crystal	space group	system	method	remark	result
Fm-3m Pt(100) on I-42m Ag2ZnSnS4(110)	-	-	ML-r2SCAN+rVV10	this method failed a lab check	W<sub>sep</sub> 2.32 J/m2
K2(H3PO4)(SeO4)	Pc	O migration by the vacancy mechanism, charge: -2, path: the easiest	ML-HSE06 on a learned potential's paths	-	E<sub>m</sub> 0.57 eV
KRb3Ba4U4S16	P-1	-	ML-DD-RSH-CAM with spin-orbit coupling	-	predicted energy band gap 2.50 eV
cubic BeSe(110) on top of orthorhombic Ca<sub>2</sub>Si(100)	-	-	ML-r2SCAN+rVV10	this method failed a lab check	W<sub>sep</sub> 0.71 J/m2